Q: What does ML-r2SCAN+rVV10 give for C20H16Cl2N4O8Mo [P-1]?
A: The predicted least direct gap with spin-orbit coupling is 2.36 eV.

Q: What does ML-HSE06 hybrid DFT give for CaLiNpO<sub>5</sub> [C2/c]?
A: The predicted least direct gap with spin-orbit coupling is 2.63 eV.

Q: What does ML-HSE06 hybrid DFT give for S<sub>4</sub>TeZr [Pmn2<sub>1</sub>]?
A: The predicted least direct gap with spin-orbit coupling is 1.44 eV.

Task: estimate the ML-GW (G0W0 from HSE06) result for Ge2ZrO4 [P4/ncc].
Answer: predicted least direct gap with spin-orbit coupling 3.82 eV